Learned estimates of DFT results for real and hypothetical materials (not first-principles results)

We ran ML-HSE06 on the SnBa2F8(110) surface in C2/m, monoclinic (from the bulk band edges) and found that its valence band maximum below the vacuum level is 8.56 eV.
We ran ML-r2SCAN on the MoCaBa2O6(11-1) surface in P1, triclinic (from the bulk band edges) and found that its valence band maximum below the vacuum level is 4.73 eV.
When the MoYO4(100) surface in C2/c, monoclinic (from the bulk band edges) is calculated with ML-HSE06, the valence band maximum below the vacuum level is 5.94 eV.
When the (001) surface of Ca5TeSe4 in Immm (from the bulk band edges) is calculated with ML-r2SCAN+rVV10, the valence band maximum below the vacuum level is 4.74 eV.
We ran ML-HSE06 on the WYBiO6(10-10) surface in P-31c, trigonal (from the bulk band edges) and found that its valence band maximum below the vacuum level is 5.47 eV.
When the Si2NF5(10-2) surface in P2_1/c, monoclinic (from the bulk band edges) is calculated with ML-HSE06, the valence band maximum below the vacuum level is 9.96 eV.
When the FeMgBaF7(001) surface in P2/c, monoclinic (from the bulk band edges) is calculated with ML-r2SCAN+U, the valence band maximum below the vacuum level is 8.17 eV.
We ran ML-r2SCAN on the ordered CaZr0.5Ti0.5O3(100) surface in I4mm, tetragonal (from the bulk band edges) and found that its valence band maximum below the vacuum level is 6.35 eV.
When the (100) surface of PbGa2O5 in C2/c (from the bulk band edges) is calculated with ML-r2SCAN, the valence band maximum below the vacuum level is 7.18 eV.
When the Ba2ZnO3(10-11) surface in P-3m1, trigonal (from the bulk band edges) is calculated with ML-HSE06, the valence band maximum below the vacuum level is 4.17 eV.
When a (10-12) slab of CaSO4 (calcium sulfate) in P-6, hexagonal (from the bulk band edges) is calculated with ML-HSE06, the valence band maximum below the vacuum level is 8.84 eV.
When the In2Rb3Br9(10-11) surface in P6_3/mmc, hexagonal (from the bulk band edges) is calculated with ML-r2SCAN+rVV10, the valence band maximum below the vacuum level is 6.59 eV.
When the BaCsPO4(10-1) surface in P2_1/m, monoclinic (from the bulk band edges) is calculated with ML-r2SCAN, the valence band maximum below the vacuum level is 4.78 eV.
We ran ML-r2SCAN on the CuRb2As(111) surface in Cmcm, orthorhombic (from the bulk band edges) and found that its valence band maximum below the vacuum level is 2.27 eV.
When the (001) surface of Ca26Mg13Se21S18 in C2/m (from the bulk band edges) is calculated with ML-r2SCAN+rVV10, the valence band maximum below the vacuum level is 5.03 eV.
We ran ML-HSE06 on the SnMgAsP(011) surface in I2_12_12_1, orthorhombic (from the bulk band edges) and found that its valence band maximum below the vacuum level is 5.05 eV.